crystal & space group & case & method & remark & (-1/0) CTL above the VBM [eV] \\
\hline
cubic BaRa3Sr12F32 & Pm-3m & vacancy on the F sublattice (V_{F}) & ML-r²SCAN with HSE06 band edges & further charges may be stable & 8.13 \\
CdCN2 & R-3m & interstitial N & ML-r²SCAN with HSE06 band edges & further charges may be stable & 1.63 \\
monoclinic InTaO4 (indium tantalate) & P2/c & Sn atom occupying an In lattice site (Sn_{In}) & ML-HSE06 & further charges may be stable & 4.66 \\
NASICON-type NaHf2(AsO4)3 & - & F atom occupying an O lattice site (F_{O}) & ML-HSE06 & further charges may be stable & 3.41 \\
LaAlO3 & Pnma & interstitial Al & ML-r²SCAN with HSE06 band edges & further charges may be stable & 5.34 \\
Nd2O2S & P-3m1 & Cl on O's site & ML-HSE06 & further charges may be stable; 4f levels left out & 3.93 \\
monoclinic SrZr2F10 & C2/c & vacancy on the F sublattice (V_{F}) & ML-DD-RSH-CAM & further charges may be stable & 9.34 \\
hexagonal WN2 (tungsten dinitride) & P63/mmc & O atom occupying a N lattice site (O_{N}) & ML-r²SCAN with HSE06 band edges & further charges may be stable & 1.35 \\
orthorhombic Mg2ZnO3 & Cmc21 & Li atom occupying a Mg lattice site (Li_{Mg}) & ML-r²SCAN with HSE06 band edges & further charges may be stable & 1.50 \\
Sr2CdMoO6 & I4/m & Cd on Sr's site & ML-HSE06 & further charges may be stable & 3.35 \\
CuBSe2 & Pna21 & N on Se's site & ML-HSE06 & further charges may be stable & 0.05 \\
BN & P63/mmc & S on N's site & ML-DD-RSH-CAM & further charges may be stable & 5.64 \\
monoclinic BaSiO3 (barium metasilicate) & C2/c & Ce atom occupying a Si lattice site (Ce_{Si}) & ML-r²SCAN with HSE06 band edges & further charges may be stable & 5.01 \\
Ba2HfO4 & I4/mmm & Nb on Hf's site & ML-HSE06 & further charges may be stable & 4.45 \\
Cu2BeSnS4 & I-42m & Cu on Sn's site & ML-DD-RSH-CAM & further charges may be stable & 0.72 \\
orthorhombic CdZn4S5 & Imm2 & vacancy on the S sublattice (V_{S}) & ML-r²SCAN+rVV10 with HSE06 band edges & further charges may be stable & 2.78 \\